ML estimates for known or invented materials (not calculations):

ML-r²SCAN run on LiV6 (Cmmm) finished: plasma energy ħω_p (r2SCAN) = 3.28 eV